Values estimated by a neural network for real and hypothetical materials (not first-principles results)

a-ZrMgTiOx (Zr:Mg:Ti = 39:34:27) by ML-r²SCAN+rVV10 (remark: a learned potential made the glass) → density 4.40 g/cm³
YAgBi (F-43m), (100) surface by ML-r²SCAN+rVV10 → work function 3.84 eV
monoclinic Mo2ErLiO8 (P2/c), calculated at 300 K by ML-r²SCAN → isotopically pure lattice thermal conductivity 1.57 W/(m K)
monoclinic NiBa5 (Cm), Vac_Ni⁰ center, Ni-rich conditions by ML-r²SCAN → formation energy 0.02 eV
tetragonal ThY4As5 (I4/m) by ML-r²SCAN → phonon-limited resistivity at 300 K 19.7 μΩ cm
Pb(001) on Si-ended La2SiO5(010) (X1 oxyorthosilicate structure) by ML-r²SCAN+rVV10 with HSE06 band edges → electron barrier 2.26 eV
Ir(001) on Ga2O3(0001) (corundum structure) by ML-r²SCAN+rVV10 with HSE06 band edges → electron barrier 1.94 eV
trigonal Zn2OCN2 (P3m1), vacancy-mediated O self-diffusion, ion charge: -2, path: the easiest by ML-r²SCAN on a learned potential's paths → migration barrier 1.49 eV
Co2C (Pnnm) by ML-GGA-PBEsol → phonon-limited resistivity at 300 K 31.4 μΩ cm
a-Al-Hf-O-N (cation ratio Al:Hf = 68:32, N/(N+O) = 0.46) by ML-r²SCAN with HSE06's shift (remark: a learned potential made the glass; this method failed a lab check) → predicted Tauc gap 3.95 eV
ScPt3–InAlAs2(001) interface by ML-r²SCAN → interface energy 0.58 J/m²
Pnma TiSi(210) on I-42d AgInTe2(001) by ML-r²SCAN+rVV10 with HSE06 band edges (remark: this method failed a lab check) → electron barrier 0.37 eV
orthorhombic CaBa3O4 (102) surface (Amm2) by ML-r²SCAN → surface energy 0.50 J/m2
amorphous Zn0.6Al0.4O1.5 on 4H-SiC by ML-r²SCAN with hybrid band edges (remark: a learned potential made the glass; this method failed a lab check) → electron barrier -0.63 eV
triclinic K9Al2P2Os3O23 (P1) by ML-r²SCAN+rVV10 → predicted band gap 0.52 eV
orthorhombic TiCa2O4 (Pbam) by ML-DD-r²SCANH → predicted band gap 5.35 eV
cubic Fe4ScP12 (Im-3) by ML-r²SCAN → formation energy -0.50 eV/atom
tetragonal ZnCd2MgSe4 (I-4) by ML-r²SCAN → formation energy -0.95 eV/atom
monoclinic MnMgTe3O8 (C2) by ML-r²SCAN+U → predicted band gap 2.75 eV
hexagonal Ga2CrTa6 (P-62m) by ML-r²SCAN → predicted band gap 0.00 eV
Sb(01-15)/NbB(010), coincidence cell 3 by ML-r²SCAN+rVV10 (remark: this method failed a lab check) → work of separation 2.98 J/m²
monoclinic Rh6Ni8Co8Ti3 (Pc) by ML-r²SCAN → shear modulus 91 GPa
hexagonal PtBaNaH3 (P63/mmc) by ML-r²SCAN → mean electron effective mass 0.51 m_e
monoclinic Y6GeP2S3 (C2/m) by ML-r²SCAN → shear modulus 60 GPa
LaPt5–β-Ga2O3(100) interface by ML-r²SCAN → interface energy 0.46 J/m²
monolayer h-BN on TiC(100) by ML-r²SCAN+rVV10 → unrelaxed work of separation 0.40 J/m²
YAgTeSe (P21) by ML-GW (G0W0@r²SCAN) → predicted band gap 1.78 eV
Si(100)/CuInSe2(101) stack, coincidence cell 2 by ML-r²SCAN+rVV10 with HSE06 band edges → valence offset (film less substrate) 0.26 eV
rhombohedral Fe10Ge3O16 (R-3m) by ML-r²SCAN+U → predicted band gap 1.38 eV
monoclinic NbKSiTe3 (P21/m) by ML-r²SCAN → bulk modulus 26.0 GPa
Co2Si–β-Ga2O3(001) interface by ML-r²SCAN → interface energy 1.95 J/m²
MgSSe (68.75% Se)–InAlAs (62.5% In) heterointerface, strained to In0.125Al0.875Sb (001) by ML-HSE06 + SOC (remark: this method failed a lab check) → hole barrier from the first layer into the second -1.64 eV